Estimated by a model fitted to DFT

According to surrogate HSE06, a pair made of interstitial vanadium and W on the Zr site in monoclinic zirconia has a pairing energy (energy released on pairing) for (W(Zr)-vanadium(i))′′′ formed from W(Zr)′ + vanadium(i)′′ of 0.91 eV.
At the estimated HSE06 level, As on C's site next to interstitial O in C (Fd-3m) shows a pairing energy (energy released on pairing) for neutral pair from neutral constituents of 0.69 eV.
According to ML-predicted HSE06, an O–Ga defect pair (O(i)–Ga(O)) in monoclinic IGZO (P2/m) (ordered alloy phase) has a pairing energy (energy released on pairing) for (Ga(O)-O(i))• formed from Ga(O)• + O(i)× of 2.64 eV.
At the ML-predicted HSE06 level, a complex of a B-on-Zn substitution and a N-on-O substitution in B4 ZnO shows a pairing energy (energy released on pairing) for Fermi level at the conduction band minimum of 1.1 eV.
According to estimated HSE06, Re on Si's site next to interstitial Fe in diamond cubic Si (Fd-3m) has a pairing energy (energy released on pairing) for (Re(Si)-Fe(i))× formed from Re(Si)× + Fe(i)× of 0.64 eV.
According to ML-predicted HSE06, Y on Al's site next to interstitial F in α-Al2O3 (R-3c) has a pairing energy (energy released on pairing) for (Y(Al)-F(i))•• formed from Y(Al)• + F(i)• of 0.35 eV.
At the ML-HSE06 level, a Sr–As defect pair (Sr(Al)–As(N)) in aluminum nitride (remark: shallow levels aren't counted) shows a (+3/+4) charge transition level above the VBM of 0.46 eV.
According to surrogate HSE06, a pair made of interstitial vanadium and Br on the O site in A-lanthanum oxide (remark: shallow levels aren't counted) has a (+4/+6) charge transition level above the VBM of 0.93 eV.
At the surrogate HSE06 level, Te on O's site next to interstitial O in anatase TiO2 (I41/amd) (remark: shallow levels aren't counted) shows a (+4/+6) charge transition level above the VBM of 1.41 eV.
At the ML-HSE06 level, F on O's site next to interstitial Li in HfZrO4 (Pc) (an ordered alloy) shows a pairing energy (energy released on pairing) for (F(O)-Li(i))× formed from F(O)• + Li(i)′ of 0.5 eV.
At the ML-HSE06 level, Cu migration by the interstitial mechanism in YF3 (Pnma) (orthorhombic, charge +2) shows a migration barrier of 1.46 eV.
At the ML-predicted HSE06 level, a Si–Li defect pair (Si(Zn)–Li(Zn)) in sphalerite (zinc sulfide) (remark: shallow levels aren't counted) shows a (−1/+1) charge transition level above the VBM of 2.85 eV.
According to ML-HSE06, an O–F defect pair (O(i)–F(i)) in α-quartz silica has a pairing energy (energy released on pairing) for (F(i)-O(i))′ formed from F(i)′ + O(i)× of 0.91 eV.
According to ML-estimated r²SCAN, interstitial As (As(i)) diffusion in cuprite cuprous oxide (q = +3) has a migration barrier of 1.04 eV.
According to ML-estimated HSE06, a H–Fe defect pair (H(i)–Fe(i)) in 4H-silicon carbide (remark: shallow levels aren't counted) has a (−1/0) charge transition level above the VBM of 2.97 eV.
At the ML-predicted HSE06 level, N on O's site next to Sc on Hf's site in monoclinic HfO2 (P21/c) (remark: shallow levels aren't counted) shows a (+4/+5) charge transition level above the VBM of 0.36 eV.
According to ML-HSE06, Re on Ga's site next to interstitial Co in β-Ga2O3 (C2/m) (remark: shallow levels aren't counted) has a (+3/+4) charge transition level above the VBM of 1.69 eV.
At the ML-predicted HSE06 level, a W–Ga defect pair (W(Sn)–Ga(Sn)) in cassiterite (tin dioxide) shows a pairing energy (energy released on pairing) for Fermi level in the middle of the gap of 1.06 eV.
According to ML-predicted HSE06, a Se–C defect pair (Se(As)–C(Ga)) in gallium arsenide (remark: shallow levels aren't counted) has a (0/+2) charge transition level above the VBM of 0.57 eV.
At the ML-HSE06 level, interstitial Fe (Fe(i)) diffusion in bixbyite indium oxide (q = +4) shows a migration barrier of 1.18 eV.
According to ML-predicted HSE06, Mg on W's site next to interstitial Be in 2H-WS2 (P63/mmc) has a pairing energy (energy released on pairing) for (Mg(W)-Be(i))′′ formed from Mg(W)′′′ + Be(i)• of 2.17 eV.
At the ML-HSE06 level, a W–Sn defect pair (W(Si)–Sn(Zr)) in tetragonal zirconium silicate (I4_1/amd) shows a pairing energy (energy released on pairing) for (Sn(Zr)-W(Si))× formed from Sn(Zr)× + W(Si)× of 0.33 eV.
According to estimated HSE06, a Ti–Si defect pair (Ti(W)–Si(W)) in 2H-tungsten diselenide (P6_3/mmc) has a pairing energy (energy released on pairing) for neutral pair from neutral constituents of 0.13 eV.
At the ML-HSE06 level, an In–Al defect pair (In(Ti)–Al(Ti)) in tetragonal strontium titanate (I4/mcm) shows a pairing energy (energy released on pairing) for (Al(Ti)-In(Ti))′′ formed from Al(Ti)′ + In(Ti)′ of -0.13 eV.
According to ML-estimated HSE06, Mn on Si's site next to P on Si's site in HfSiO4 (I41/amd) (remark: shallow levels aren't counted) has a (−1/0) charge transition level above the VBM of 3.77 eV.
At the estimated HSE06 level, F on O's site next to Zr on Sn's site in alpha-SnO (P4/nmm) shows a pairing energy (energy released on pairing) for Fermi level in the middle of the gap of 0.01 eV.
According to surrogate HSE06, interstitial C next to interstitial Fe in rutile GeO2 (P42/mnm) has a pairing energy (energy released on pairing) for (C(i)-Fe(i))•• formed from C(i)• + Fe(i)• of 0.83 eV.
At the estimated r²SCAN level, interstitial Ti (Ti(i)) diffusion in orthorhombic disilicon dinitride oxide (q = +1) shows a migration barrier of 0.78 eV.
At the ML-predicted r²SCAN level, interstitial vanadium diffusion in zinc-blende boron arsenide (q = +2) shows a migration barrier of 2.76 eV.
At the ML-HSE06 level, a W–O defect pair (W(In)–O(P)) in indium phosphide shows a pairing energy (energy released on pairing) for (O(P)-W(In))• formed from O(P)× + W(In)• of 0.81 eV.
At the ML-predicted HSE06 level, S on O's site next to interstitial Fe in cubic Y2O3 (Ia-3) (remark: shallow levels aren't counted) shows a (−1/0) charge transition level above the VBM of 5.42 eV.
At the ML-estimated HSE06 level, In on Ga's site next to La on Ga's site in CuAu-I ordered InGaAs2 (P-4m2) (an ordered alloy) shows a pairing energy (energy released on pairing) for neutral pair from neutral constituents of -0.04 eV.